Estimated by a model fitted to DFT

According to ML-r2SCAN+rVV10, hexagonal Hf$_{5}$Si$_{3}$(10-10) on a tetragonal CuGaSe$_{2}$(110) substrate (remark: this method failed a lab check: work of separation) has an interfacial work of separation of 2.6 J/m^2.
According to ML-r2SCAN+rVV10, CsCl-type HoHg(110) on an orthorhombic Ba$_{2}$ZnSb$_{2}$(010) substrate (remark: this method failed a lab check: work of separation) has an interfacial work of separation of 1 J/m^2.
At the ML-r2SCAN+rVV10 level, F-43m CdS(110) on P4/nmm LaCuOSe(102) shows an interfacial work of separation of 0.8 J/m^2.
According to ML-r2SCAN+rVV10, fcc Pd(100) on a hexagonal NiSb(0001) substrate has an interfacial work of separation of 3.6 J/m^2.
According to ML-r2SCAN+rVV10, I41/amd BaCu2O2(101) on Ibam SiSe2(110) has an interfacial work of separation of 0.5 J/m^2.
According to ML-r2SCAN+rVV10, bcc K(110) on a rock-salt ThP(100) substrate has an interfacial work of separation of 0.5 J/m^2.
According to ML-r2SCAN+rVV10, D022 NbGa$_{3}$(101) on a cubic Co$_{2}$MnSi(211) substrate has an interfacial work of separation of 3.7 J/m^2.
At the ML-r2SCAN+rVV10 level, cubic KZnF$_{3}$(110) on a hexagonal PbI$_{2}$(0001) [4H polytype] substrate shows an interfacial work of separation of 0.2 J/m^2.
According to ML-r2SCAN+rVV10, stannite Cu$_{2}$CdSnTe$_{4}$(101) on an orthorhombic LiC(101) substrate has an interfacial work of separation of 0.4 J/m^2.
At the ML-r2SCAN+rVV10 level, I-4 ZnAl2Te4(100) on P4/nmm AgLaOS(102) shows an interfacial work of separation of 0.4 J/m^2.
At the ML-r2SCAN+rVV10 level, C15 MgCu$_{2}$(100) on a cubic GeTe(100) substrate (remark: this method failed a lab check: work of separation) shows an interfacial work of separation of 1.6 J/m^2.
According to ML-r2SCAN+rVV10, cubic HfW$_{2}$(100) on a rock-salt HoAs(100) substrate has an interfacial work of separation of 2.6 J/m^2.
At the ML-r2SCAN+rVV10 level, fcc Co(111) on a tetragonal WSi$_{2}$(001) substrate shows an interfacial work of separation of 4.1 J/m^2.
At the ML-r2SCAN+rVV10 level, Fm-3m NdN(100) on Pa-3 FeS2(100) shows an interfacial work of separation of 1.5 J/m^2.
At the ML-r2SCAN+rVV10 level, PbFCl-type NdOCl(001) on a cubic CdS(110) substrate shows an interfacial work of separation of 0.4 J/m^2.
According to ML-r2SCAN+rVV10, ilmenite-type CaSnO$_{3}$(0001) on a rhombohedral MgB$_{9}$N(0001) substrate has an interfacial work of separation of 0.9 J/m^2.
According to ML-r2SCAN+rVV10, cubic AuZn(110) on a zircon-type HfSiO$_{4}$(110) substrate (remark: this method failed a lab check: work of separation) has an interfacial work of separation of 0.7 J/m^2.
According to ML-r2SCAN+rVV10, P6/mmm FeSn(0001) on R-3c Al2O3(0001) (remark: this method failed a lab check: work of separation) has an interfacial work of separation of 1.7 J/m^2.
According to ML-r2SCAN+rVV10, mullite-type Bi$_{2}$Al$_{4}$O$_{9}$(010) on a tetragonal AlGaAs$_{2}$(100) [zincblende (110)] substrate has an interfacial work of separation of 0.8 J/m^2.
At the ML-r2SCAN+rVV10 level, cubic TaC(100) on a cubic Mo$_{3}$Ga(100) substrate shows an interfacial work of separation of 3 J/m^2.
According to ML-r2SCAN+rVV10, P3121 AlAsO4(01-12) on P41212 SiO2(100) has an interfacial work of separation of 2.8 J/m^2.
According to ML-r2SCAN+rVV10, cubic Mo$_{3}$Ga(110) on a hexagonal Ru(0001) substrate has an interfacial work of separation of 5.1 J/m^2.
According to ML-r2SCAN+rVV10, Fdd2 PtF4(010) on R-3c LaAlO3(0001) has an interfacial work of separation of 1.2 J/m^2.
At the ML-r2SCAN+rVV10 level, cubic YPt$_{3}$(100) on an orthorhombic CaAg(010) substrate shows an interfacial work of separation of 3 J/m^2.
At the ML-r2SCAN+rVV10 level, chalcopyrite MgGeP$_{2}$(001) on a monoclinic Li$_{3}$TaO$_{4}$(001) substrate shows an interfacial work of separation of 0.8 J/m^2.
At the ML-r2SCAN+rVV10 level, cubic AuZn(110) on a monoclinic SrBi$_{2}$O$_{4}$(100) substrate (remark: this method failed a lab check: work of separation) shows an interfacial work of separation of 0.7 J/m^2.
At the ML-r2SCAN+rVV10 level, δ-Ni$_{2}$Si(100) on a tetragonal Fe$_{2}$B(001) substrate shows an interfacial work of separation of 4.4 J/m^2.
At the ML-r2SCAN+rVV10 level, cubic TiIr$_{3}$(100) on a Pu2C3-type Y$_{2}$C$_{3}$(100) substrate shows an interfacial work of separation of 3.3 J/m^2.
According to ML-r2SCAN+rVV10, rhombohedral As(0001) on a hexagonal MgB$_{2}$(10-11) substrate has an interfacial work of separation of 1 J/m^2.
According to ML-r2SCAN+rVV10, P6/mmm TaB2(10-11) on Fm-3m Pb(111) has an interfacial work of separation of 1.4 J/m^2.
According to ML-r2SCAN+rVV10, hexagonal MgTe(10-10) on a rhombohedral MgCO$_{3}$(10-14) substrate has an interfacial work of separation of 0.6 J/m^2.
At the ML-r2SCAN+rVV10 level, I4/mcm BaTe2(112) on I4/mmm Ca4Sb2O(001) shows an interfacial work of separation of 0.5 J/m^2.